Please note that all values here are machine-learned estimates of the indicated method's results, not actual calculations or measurements. Some random noise has been added.

The interface segregation energy (referenced to the dopant inside the semiconductor, negative if the best interface site attracts it) for interstitial Ni located at the Si(110)/ZrC boundary (remark: an idealized interface), according to ML-r2SCAN, is -1.8 eV.
According to ML-HSE06, the neutral-pair binding energy for rutile TiO2 containing a single B atom replacing Ti and substitutional Si on the O site as nearest neighbours equals 1.8 eV.
According to ML-HSE06, the pair binding strength (energy by which the neutral pair lies below its separate neutral constituents) for a single Zn atom replacing Si paired with interstitial Ta at nearest-neighbour distance in silicon equals 2.4 eV.
This section concerns a single N interstitial at the interface of Pd on Si(110) (remark: an idealized interface), whose segregation energy (dopant energy at the best interface site minus that inside the semiconductor) in ML-r2SCAN is -1.5 eV.
Checked the ML-HSE06 pairing energy (isolated neutral defects minus neutral pair, positive if bound) for As occupying one P site next to the Cl-on-P substitution in zinc-blende GaP and got -0.1 eV.
Result for the S_Ge substitutional defect as a nearest neighbour of a single Zr atom replacing Ge in SiGe, ML-HSE06 level, pair binding strength (energy by which the neutral pair lies below its separate neutral constituents): 1.1 eV.
With ML-HSE06, the trapping energy (energy released when the neutral cluster binds one more neutral interstitial) for Cr at an interstitial site trapped by a complex of one vacancy and two Te on adjoining lattice sites in Ge (Fd-3m) is 1.5 eV.
Q: What is the ML-r2SCAN segregation energy (best interface site versus semiconductor bulk, negative values favour pile-up) for the Pt_i defect placed at the TaRh3-on-Si(110) interface (remark: an idealized interface)? A: -1.4 eV.
Using ML-r2SCAN, we find that the interfacial segregation energy for the Pb (fcc)/Si(111) interface with a single O interstitial (remark: an idealized interface) is -0.62 eV.
Checked the ML-r2SCAN segregation energy (best interface site versus semiconductor bulk, negative values favour pile-up) for substitutional N on the Si site at the buried interface of Be-covered SiGe(001) (remark: an idealized interface) and got -2.54 eV.
This section concerns the interface between Ta(110) and wurtzite-type AlN(11-20) containing S at 0.55 monolayer coverage (remark: this method failed its lab check), whose interfacial work of separation (both surfaces relaxed, impurity retained by the one that binds it more strongly) in ML-r2SCAN+rVV10 is 0.63 J/m².
For a system consisting of the 1NN complex of the Zn_i defect with an interstitial Ru atom in SiGe (F-43m), the ML-HSE06 defect binding energy (pair and separate parts all uncharged, positive means bound) is 0.9 eV.
ML-HSE06 pairwise binding energy for Mg substituting for Ti next to one Sc atom in an interstitial position in SrTiO3 (remark: all defects neutral): 4.60 eV.
The ML-r2SCAN number for the bulk-to-interface transfer energy (dopant energy at the best interface site minus that in the semiconductor) of an interstitial Ni atom at the Ge(001) face beneath a layer of amorphous AlLaO3 (remark: an idealized interface; a learned potential made the glass) is about -1.01 eV.
Result for zinc-blende GaAs with one Si atom in place of a host Ga atom sitting right next to interstitial Zr, ML-HSE06 level, complex binding energy (sum of the two neutral formation energies minus that of the neutral pair): about 0.3 eV.
Going by ML-HSE06, the binding energy (drop in energy from two distant neutral defects to one neutral pair) for SiGe containing a single Ta interstitial and a single Na atom replacing Ge as nearest neighbours should be 2.75 eV.
The ML-HSE06 prediction for the binding energy (drop in energy from two distant neutral defects to one neutral pair) of interstitial S and the Cl_O substitutional defect side by side in HfSiO4 is 3.5 eV.
